# Properties predicted by machine learning for possibly hypothetical materials (not simulated directly)

Rb3LiY8Cu4S16 [P1] by ML-DFT-r2SCAN → κ_L (avg., isotopically pure, 300 K, r2SCAN-BTE) 1.5 W/(m K)
RbLuBeF6 [P2_1/m], 300 K by ML-DFT-r2SCAN → lattice thermal conductivity κ_l in the absence of isotopic disorder 1.7 W/(m K)
InB3P4 [I-42m] by ML-DFT-r2SCAN → κ_L (avg., isotopically pure, 300 K, r2SCAN-BTE) 49 W/(m K)
NiCa2V2O8 [R-3], 300 K by ML-DFT-r2SCAN → lattice thermal conductivity κ_l in the absence of isotopic disorder 2.4 W/(m K)
RbIrO4 [C2/c], 300 K by ML-DFT-r2SCAN → lattice thermal conductivity κ_l in the absence of isotopic disorder 1.1 W/(m K)
Mg2In2O5 [C2/m], 300 K by ML-DFT-r2SCAN → lattice thermal conductivity κ_l in the absence of isotopic disorder 8 W/(m K)
CsSrP [Pnma], 300 K by ML-DFT-r2SCAN → lattice thermal conductivity κ_l in the absence of isotopic disorder 1.0 W/(m K)
NiHfO4 [P2/c], at 300 K by ML-DFT-r2SCAN → lattice thermal conductivity κ_l in the absence of isotopic disorder 8 W/(m K)